Approximate values: calculated results with some random noise added.

For the interface of ZnSSe (Se fraction 0.875) with Zn0.4375Cd0.5625S0.6875Se0.3125 on GaAs(001), the conduction band lineup (Zn0.4375Cd0.5625S0.6875Se0.3125 measured from ZnS0.125Se0.875) expected from approximate HSE06 + SOC is about -0.56 eV.
The short answer is that the approximate HSE06 + SOC conduction band lineup (In0.5Al0.5As0.125P0.875 measured from In0.75Al0.25As) for the interface of InAlAs (In fraction 0.75) with In0.5Al0.5As0.125P0.875 on InP(001) is about 0.7 eV.
We consider the interface of KTa0.5Nb0.5O3 with YLuO3 on NdScO3(001) (remark: this method failed a lab check: barrier for electrons), for which the approximate dielectric-dependent hybrid + SOC conduction band lineup (YLuO3 measured from KTa0.5Nb0.5O3) is about 3.54 eV.
The short answer is that the approximate HSE06 + SOC conduction band lineup (GaAs measured from Al0.125Ga0.875P0.6875Sb0.3125) for Al0.125Ga0.875P0.6875Sb0.3125/GaAs on GaAs(001) is about -0.30 eV.
Within approximate dielectric-dependent hybrid + SOC, the conduction band lineup (KTaO3 measured from PbSn0.5Ti0.5O3) for the interface of PbSn0.5Ti0.5O3 with KTaO3 on KTaO3(001) (remark: this method failed a lab check: barrier for electrons) comes to -0.18 eV.
For the conduction band lineup (In0.625Ga0.375As measured from In0.875Al0.125As) of the interface of InAlAs (In fraction 0.875) with InGaAs (In fraction 0.625) on InP(001), approximate HSE06 + SOC yields about -0.04 eV.
At the approximate HSE06 + SOC level, the conduction band lineup (MgS measured from Hg0.625Zn0.375S) for Hg0.625Zn0.375S/MgS on Hg0.625Zn0.375S(001) is 1.9 eV.
What does approximate dielectric-dependent hybrid + SOC give for the conduction band lineup (BiScO3 measured from LaScO3) of LaScO3/BiScO3 on BiScO3(001) (remark: this method failed a lab check: barrier for electrons)? -1.61 eV.
Approximate HSE06 + SOC | the interface of CdMgSe (Cd fraction 0.9375) with InAs on InAs(110) (remark: this method failed a lab check: barrier for electrons) | conduction band lineup (InAs measured from Cd0.9375Mg0.0625Se) | -0.56 eV
The approximate HSE06 + SOC prediction for the conduction band lineup (Al0.125Ga0.875N measured from In0.125Al0.1875Ga0.6875N) of In0.125Al0.1875Ga0.6875N/Al0.125Ga0.875N on GaN(0001) is 0.2 eV.
Approximate HSE06 + SOC puts the conduction band lineup (InAs measured from InP0.5625Sb0.4375) for the interface of InPSb (Sb fraction 0.4375) with InAs on InAs(110) at -0.26 eV.
